Learned estimates of DFT results.

Al alloyed with Ca (T = 800 K) by ML-DFT-r2SCAN -> grain boundary segregation free energy -1.06 eV
Cu alloyed with Sn (T = 800 K) by ML-DFT-r2SCAN -> grain boundary segregation free energy -0.60 eV
As in Co at 400 K by ML-DFT-r2SCAN -> grain boundary segregation free energy -0.61 eV
Nb in Al at 900 K by ML-DFT-r2SCAN -> grain boundary segregation free energy -0.36 eV
Ti alloyed with Co (T = 900 K) by ML-DFT-r2SCAN -> grain boundary segregation free energy -0.65 eV
V in Pt at 500 K by ML-DFT-r2SCAN -> grain boundary segregation free energy -0.01 eV
Rh alloyed with O (T = 900 K) by ML-DFT-r2SCAN -> grain boundary segregation free energy -1.11 eV
Ru alloyed with P (T = 550 K) by ML-DFT-r2SCAN -> grain boundary segregation free energy -1.42 eV